Output of a DFT surrogate for real and hypothetical materials (not first-principles results)

| crystal | space group | theory | ε(0) |
|---|---|---|---|
| ordered Sc₀.₅Ga₀.₅N | I4̄2d | ML-DFT (r2SCAN) | 12.8 |
| ZnTeSe₃ | Pnma | ML-r²SCAN+U and HSE06 | 23.4 |